Estimates from a network trained on simulations for possibly hypothetical materials (not first-principles results)

According to ML-DFT (r2SCAN), NiSi on GaN(10-10) has a specific interfacial energy of 1.45 J m-2. At the ML-hybrid DFT (HSE06) level, the (10-12) face of Na4CdSi2As6 (space group P-3m1, #164) (from the bulk band edges) shows an ionization potential of 4.32 eV.